A fitted model's guesses

According to ML-DFT-r2SCAN, amorphous SiO2/HfO2 with an oxide layer of 75% Dy and 25% Rb (remark: a learned potential made the glass; this method failed a lab check; the HfO2 is largely crystalline) has a threshold voltage shift ΔVth of -0.80 V.